| formula | symmetry | theory | remark | result |
|---|---|---|---|---|
| spinel Li2MgMn3O8 | - | ML-DFT-r2SCAN | - | G-modulus 76 GPa |
| AlGaN2 (0001) covered by Tl | - | ML-DFT-r2SCAN | - | interface energy 1.60 J/m^2 |
| Mn6CuGe | I-4m2 | ML-DFT-PBEsol | - | B0 205 GPa |
| AlSb0.6875As0.3125/Al0.5In0.5As heterojunction on a (001) InAs0.875P0.125 substrate | - | ML-HSE06 + SOC | this method failed a lab check | conduction band discontinuity ΔEc (positive if higher in In0.5Al0.5As) -0.57 eV |
| a-(La2O3)0.431(HfO2)0.462(Y2O3)0.108 | - | ML-r2SCAN with HSE06's shift | a learned potential made the glass; this method failed a lab check | estimated E_Tauc 5.28 eV |
| monolayer TiS3 on TiS2 | - | ML-r2SCAN+rVV10 with HSE06 band edges | this method failed a lab check | Ec − EF at the interface 0.88 eV |
| Y2IrPd(2 1 0) | Fm-3m, no. 225 | an ML model of the study of adsorption in HSE06 (starting from r2SCAN's structures) | - | HSE06 ΔE_ads(H) -0.83 eV |
| Sr3NiO4 | Pc, no. 7 | ML-DFT-r2SCAN | without LO-TO splitting | highest optical phonon frequency at Γ 560 1/cm |